Crystal & Space group & Method & Remark & Result \\
\hline
melt-quenched amorphous Nb₂₁Se₄₂Sn₁₆Te₂₁ & - & ML-r2SCAN+rVV10 & a learned potential made the glass & formation energy -0.4 eV/atom \\
LiF (100) [Fm-3m] grown on CuGaSe₂ (101) [I-42d] & - & ML-r2SCAN+rVV10 with HSE06 band edges & - & valence offset (film less substrate) -4.7 eV \\
cubic Hf₂Ta₄Ru₅Pt₂(111) surface & Im-3m & ML-RPBE & - & adsorption energy of O by RPBE -2.0 eV \\
tetragonal Na₂ZnGeTe₄ & I-42m & ML-HSE & - & energy of formation -0.6 eV per atom \\